crystal	symmetry	system	method	ionization energy [eV]
GeS2	I-42d	(110) surface, from the bulk band edges	ML-r2SCAN+rVV10	6.7